The following values are all machine-learning estimates of the named functional's results, rather than calculations or measurements. Some random noise has been added.

For interstitial Ag located at the Si (100)/a-Y0.6B0.4O1.5 boundary (remark: an idealized interface; a learned potential made the glass), ML-DFT-r2SCAN gives the dopant segregation energy (best interface site relative to the semiconductor interior, negative if the interface is preferred) as -1.1 eV.
The ML-DFT-r2SCAN number for the relaxed work of separation of Li (110) on ζ-Fe2N-type Mo2C (111) with 5.1e14 atoms/cm² of H between them (remark: not checked against measurements) is 2.6 J/m^2.
Note on Mo (110) on HfO2 (101) (tetragonal zirconia type) with 7.4 atoms/nm² of O trapped beneath the film (remark: this method failed a lab check: a work of adhesion's change between two substrates): work of separation after relaxation with ML-r2SCAN+rVV10 is 1.51 J/m^2.
Entry for the Al_Ga–v_As center in CuAu-type InGaAs2 (chemically ordered alloy): ML-DFT-HSE06 binding energy (positive if they attract) (between neutral defects) = 0.07 eV.
